Predictions of a model fitted to DFT for materials that may not exist (not first-principles results)

- orthorhombic TlAuS in Cmcm, (100) surface plane: ML-DFT (r2SCAN) ionization potential (IP) 4.94 eV
- amorphous SiO<sub>2</sub>/HfO<sub>2</sub> with a mixed-oxide dipole layer (75% Ga, 25% Nb): ML-DFT (r2SCAN) (remark: a learned potential made the glass; this method failed a lab check; the HfO2 is largely crystalline) ΔVt 0.090 V
- trigonal Na<sub>3</sub>HoSb<sub>2</sub> in P-3m1, Na-site vacancy (V<sub>Na</sub>): ML-hybrid DFT (HSE06) (remark: further charges may be stable; 4f levels left out) (0/−) level relative to the valence band maximum 0.00 eV
- tetragonal MgSnN<sub>2</sub> in I-42d, H in an interstitial position (H<sub>i</sub>): ML-hybrid DFT (HSE06) (remark: further charges may be stable) (+/0) level relative to the valence band maximum 2.16 eV
- Li2Y4Al4Se3S3 in R3m: ML-DFT (r2SCAN) bulk modulus 63 GPa
- zinc selenide/Al<sub>0.875</sub>Ga<sub>0.125</sub>As<sub>0.3125</sub>Sb<sub>0.6875</sub> heterostructure on GaAs(110): ML-HSE06 + spin-orbit coupling (remark: this method failed a lab check) electron barrier from the first layer into the second layer -0.07 eV
- hafnium silicate with a Lu<sub>3</sub>Ca overlayer: ML-DFT (r2SCAN) (remark: a learned potential made the glass) rigid work of separation 3.10 J m-2
- GaAlTe2 in P63mc: ML-r2SCAN+rVV10 estimated electronic band gap 0.97 eV
- platinum silicide (100) on titanium nickel tin (100): ML-r2SCAN+rVV10 with HSE06 band edges (remark: this method failed a lab check) n-SBH 0.09 eV
- orthorhombic CaLa<sub>3</sub>Mg<sub>4</sub> in Pmmm, (111) surface plane: ML-DFT (r2SCAN) γ<sub>surf</sub> 0.85 J m-2
- monoclinic Li<sub>4</sub>SnOsO<sub>6</sub> in C2: ML-DFT (r2SCAN) CBM effective mass 5.9 m₀
- stack of two Pd<sub>2</sub>SbTe<sub>2</sub> monolayers: ML-r2SCAN+rVV10 (remark: this method failed a lab check) work of adhesion (W<sub>ad</sub>) 0.591 J m-2
- interface between iridium(001) and N-terminated ditantalum nitride (0001): ML-r2SCAN+rVV10 (remark: this method failed a lab check) separation work 3.23 J m-2
- cubic Sr<sub>2</sub>HfGeO<sub>6</sub> in Fm-3m, (211) surface plane: ML-DFT (r2SCAN) ionization potential (IP) 5.79 eV
- alumina with a MnMo overlayer: ML-DFT (r2SCAN) (remark: a learned potential made the glass) rigid work of separation 2.36 J m-2
- lead metastannate/K<sub>0.5</sub>Na<sub>0.5</sub>SbO<sub>3</sub> heterostructure on PbZr<sub>0.5</sub>Ti<sub>0.5</sub>O<sub>3</sub>(001): an ML model of a dielectric-dependent hybrid + spin-orbit coupling (remark: this method failed a lab check) electron barrier from the first layer into the second layer -2.16 eV
- orthorhombic Pr<sub>2</sub>TaC<sub>3</sub> in Cmce, (021) surface plane: ML-DFT (r2SCAN) WF 2.50 eV
- orthorhombic NaHf<sub>2</sub>RuO<sub>7</sub> in Cmcm, (001) surface plane: ML-DFT (r2SCAN) γ<sub>surf</sub> 1.21 J m-2
- triclinic Bi<sub>2</sub>SbBr<sub>2</sub>Cl<sub>7</sub> in P-1: ML-r2SCAN+rVV10 mean κ<sub>lat</sub> at 300 K with no phonon–isotope scattering (r2SCAN phonon BTE) 0.44 W m-1 K-1
- ScNi<sub>2</sub>(100) on disilicon dinitride oxide (110): ML-r2SCAN+rVV10 with HSE06 band edges (remark: this method failed a lab check) n-SBH 3.23 eV
- Mg2InNbN4 in I-42m: ML-DFT (r2SCAN) CBM effective mass 0.46 m₀
- interface between zinc(0001) and corundum-structured indium oxide (11−20): ML-r2SCAN+rVV10 (remark: this method failed a lab check) separation work 0.95 J m-2
- amorphous Ge11Sb17Se72: ML-r2SCAN+rVV10 (remark: a learned potential made the glass) E-modulus 16.1 GPa
- Sr2ZnRuO6 in P4mm: ML-hybrid DFT (HSE06) estimated electronic band gap 0.50 eV